Approximate values from a learned model for materials that may not exist.

Calculations on SrCa2LaCu (P-4) with ML-r²SCAN yield a ΔHf of 0.03 eV atom⁻¹.